non-crystalline 79.5SiO$_{2}$·20.5Al$_{2}$O$_{3}$ by an ML model of a learned potential => density 2.34 g/cm³
CuNb$_{4}$Se$_{8}$ (space group P6$_{3}$/mmc, No. 194), V$_\text{Se}^{0}$ defect, under selenium-rich conditions by ML-r2SCAN+rVV10 => formation energy 2.88 eV